Learned estimates of DFT results for possibly hypothetical materials (not first-principles results)

* tetragonal SnGe5Si [#82]: ML-r2SCAN meta-GGA vibrational free energy (298 K) -13 meV/atom